Neural-network predictions for known or invented materials (not simulated directly).

With ML-r2SCAN, we obtain for Ba2Sr2Hf3Pd2 in C2/m a daylight through a 10 nm film of 35.3 %.
With ML-HSE06, we obtain for In7GaAl8As16 in P-4 a predicted least direct gap with spin-orbit coupling of 1.48 eV.
Calculations on KMg(SO4)F in C2/c with ML-r2SCAN yield an electronic polarisability of 7.2 Å³ per formula unit.
Calculations on orthorhombic LaAsTe(100) on top of cubic BaZrO3(110), fit 3 with ML-r²SCAN+rVV10 yield an interface dipole of -0.29 eV.
With ML-HSE06, we obtain for MgMnZr2O6 in R3 a birefringence of 0.102.
With ML-r2SCAN, we obtain for Sr2Ni3ZnP4 in P-4m2 an interband ε2 (5 eV) of 8.9.
Calculations on SrRhGa4 in I4/m with ML-r2SCAN yield an elastic constant (C12) of 50 GPa.
Calculations on Y5Ag2Te10Pt2 in Pmm2 with ML-r²SCAN+rVV10 yield a width of hyperbolic range of 0.381 eV.
Calculations on CrIrGe2 in Pnma with ML-r2SCAN yield a cohesive energy of 4.75 eV/atom.
With ML-r2SCAN, we obtain for Cd4Sc3S8 in R-3m a resistivity times mean free path of 50.9 ×10⁻¹⁶ Ω m².
With ML-r²SCAN+rVV10, we obtain for YAlO3(001) with a CuAu(101) overlayer (remark: this method failed a lab check) a work of adhesion (at most twice the metal's surface energy) of 1.14 J/m².
Calculations on V6Sc5Ge in Immm with ML-r2SCAN yield a lowest plasma frequency of 1.44 eV.